{"compound": "SrMn₆Ge₆(112̄1)", "space_group": "P6/mmm, No. 191", "method": "ML-r2SCAN", "work function [eV]": 3.89}
{"compound": "ω-Hf", "system": "isolated S impurity", "method": "ML-r2SCAN", "heat of solution from its element [eV]": -0.55}
{"compound": "Rb₂EuSc₂Tl₂Bi₄", "space_group": "Imm2, No. 44", "method": "ML-r²SCAN+rVV10", "energy of formation [eV per atom]": -0.62}
{"compound": "Cd(101̄0) contact to 1L-ZrNCl", "method": "ML-r²SCAN+rVV10 with HSE06 band edges", "remark": "this method failed a lab check", "electron barrier [eV]": 0.16}
{"compound": "Ba3Ti on amorphous SiO2", "method": "ML-r2SCAN", "remark": "a learned potential made the glass; this method failed a lab check", "effective work function [eV]": 2.82}
{"compound": "In₀.₃₁₂₅Ga₀.₆₈₇₅As₀.₇₅Sb₀.₂₅–In₀.₅Ga₀.₅As₀.₅₆₂₅P₀.₄₃₇₅ heterointerface, pseudomorphic on GaAs(001)", "method": "ML-HSE06 + SOC", "remark": "this method failed a lab check", "electron barrier from the first layer into the second [eV]": 0.07}
{"compound": "C12H8MoN2O4Zn", "space_group": "P21/m", "method": "ML-r²SCAN and r²SCAN+rVV10", "static permittivity": 4.75}
{"compound": "CuSc3O5", "space_group": "P-1", "method": "ML-HSE06", "electronic permittivity": 4.29}
{"compound": "PtGe/BP(001) metal-semiconductor junction", "method": "ML-r2SCAN", "interface energy [J/m²]": 0.82}
{"compound": "Ac2Hf2TaNbO12", "space_group": "P2", "method": "ML-PBE0", "static permittivity": 21.5}
{"compound": "NbB2 on SiGe(110)", "method": "ML-r²SCAN with HSE06 band edges", "remark": "this method failed a lab check", "electron barrier [eV]": 0.63}
{"compound": "ScGa on ZnO(000-1)", "method": "ML-r2SCAN", "interface energy [J/m²]": -5.35}
{"compound": "SiSn (Sn content 3.125%)–SiGe (Ge content 40.625%) heterointerface, pseudomorphic on Si(110)", "method": "ML-HSE06 + SOC", "remark": "this method failed a lab check", "electron barrier from the first layer into the second [eV]": 0.12}
{"compound": "Th₈Se₃S₃O₂", "space_group": "P2/c, No. 13", "method": "ML-r2SCAN", "resistivity at 300 K [μΩ cm]": 66}
{"compound": "AgS₆F₅", "space_group": "Cmcm, No. 63", "method": "ML-r²SCAN+rVV10", "mean electron mass [electron masses]": 1.81}
{"compound": "amorphous Si50Al48Fe2 oxynitride with 50% N", "method": "ML-r2SCAN", "remark": "a learned potential made the glass", "static dielectric constant": 8.4}